Estimated by a model fitted to DFT

Formula	Symmetry	System	Theory	Migration barrier [eV]
SiC	P63mc	interstitially diffusing Mn in charge state +2, 4H	ML-r2SCAN	2.85